# Values estimated by a neural network for possibly hypothetical materials (not calculations)

ML-r²SCAN+rVV10 gives I-42d CuGaSe2(110) on P42/nmc ZrO2(100) (remark: this method failed a lab check) a work of separation of 1.05 J/m².
ML-r²SCAN+rVV10 with HSE06 band edges gives K vacancy in K4Na2Ti3Te3Se6 [C2] (in the growth that favours it most) (remark: further charges may be stable) a formation energy with Fermi level in mid gap of 0.52 eV.
ML-HSE06, on the structure from r²SCAN+U predicts that CuFe2(AsO4)2(OH)2 [P21/c] has an electronic permittivity in HSE06 of 3.62.
ML-r²SCAN+rVV10 with HSE06 band edges gives a film of Bi (01-12) [R-3m] on GaAs (110) [F-43m] (remark: this method failed a lab check) an electron barrier of 0.83 eV.
ML-hybrid DFT (HSE06) gives Dy on Ge's site in Ag2ZnGeS4 [I-4] (remark: further charges may be stable; 4f levels left out) a transition level above valence band (0/-1) of 0.30 eV.
ML-r²SCAN+rVV10 with HSE06 band edges gives the berlinite-type AlPO4 (10−12)/TiAl (101) interface an electron barrier of 2.55 eV.
ML-DFT (r2SCAN) gives TaCr2V [#131] a plasma frequency of 3.99 eV.
an ML model of a learned potential gives tantalum germanium oxide glass (Ta0.71Ge0.29O2.355) a density of 5.59 g/cm³.
ML-DFT (r2SCAN) predicts that Mg9Y2Sc [#166] has a formation energy of -0.05 eV/atom.
ML-DFT (r2SCAN) gives InMnTi2 [#123] a plasma frequency of 2.78 eV.
ML-r²SCAN+rVV10 predicts that ErCuLi2Te4 [#121] has a formation energy of -0.86 eV/atom.
ML-RPBE gives the (001) surface of Mn4FeTe2S2 [I4/mmm] an adsorption energy of C by RPBE of 4.00 eV.
ML-r²SCAN+rVV10 with HSE06 band edges gives the In2O3 (0001) (corundum type)/TiAl (101) interface an electron barrier of -0.74 eV.
ML-r²SCAN+rVV10 with HSE06 band edges predicts that Pmn21 WTe2(001) on F-43m ZnS(110) (remark: this method failed a lab check) has an electron barrier of 1.34 eV.
ML-r²SCAN+rVV10 gives amorphous Si47Hf39Fe14 oxide (remark: a learned potential made the glass) a formation energy of -3.15 eV/atom.
ML-DFT (r2SCAN) gives CoRh3Sr2Ge4 [#115] a predicted band gap of 0.00 eV.